O-terminated diamond (111) covered by IrGe; ML-r2SCAN; interface energy -2.06 J/m²
aluminum arsenide (001) covered by erbium; ML-r2SCAN; interface energy -2.15 J/m²
AuPb2 on GaAs(001); ML-r2SCAN; interface energy 0.67 J/m²
c-BN (110) covered by lanthanum monosilicide; ML-r2SCAN; interface energy 2.81 J/m²
β-Ga2O3 (100) covered by ScGa2; ML-r2SCAN; interface energy -1.46 J/m²
Ti3Pd5 on CdZnTe2(110); ML-r2SCAN; interface energy 0.50 J/m²
aluminum phosphide (001) covered by V3Sn; ML-r2SCAN; interface energy 0.69 J/m²
aluminum nitride (000-1) covered by yttrium diboride; ML-r2SCAN; interface energy 1.72 J/m²
AlGaSb2 (001) covered by NbCr2; ML-r2SCAN; interface energy 0.77 J/m²
germanium (111) covered by titanium monosulfide; ML-r2SCAN; interface energy 0.94 J/m²
gallium nitride (000-1) covered by CaAl2; ML-r2SCAN; interface energy -0.34 J/m²
germanium (110) covered by RhPb2; ML-r2SCAN; interface energy 0.43 J/m²
gallium nitride (10-10) covered by V3Ge; ML-r2SCAN; interface energy 1.52 J/m²
gallium phosphide (001) covered by Pd3P; ML-r2SCAN; interface energy 0.74 J/m²
silicon (111) covered by Pd5In3; ML-r2SCAN; interface energy 0.24 J/m²
indium arsenide (110) covered by niobium-germanium; ML-r2SCAN; interface energy 0.57 J/m²
Ga2AsP (110) covered by scandium monosilicide; ML-r2SCAN; interface energy -0.21 J/m²
silicon (001) covered by Au2Pb, with interfacial Au; ML-r2SCAN; interface energy 0.42 J/m²
gallium nitride (10-10) covered by MgRh; ML-r2SCAN; interface energy 1.32 J/m²
RhIn on InP(001); ML-r2SCAN; interface energy 0.71 J/m²
germanium (110) covered by Cu3Se2; ML-r2SCAN; interface energy 0.43 J/m²
c-BN (110) covered by La2Ni3; ML-r2SCAN; interface energy 2.80 J/m²
aluminum phosphide (110) covered by TaPd3; ML-r2SCAN; interface energy 0.75 J/m²
VRh on SiGe(110); ML-r2SCAN; interface energy -0.25 J/m²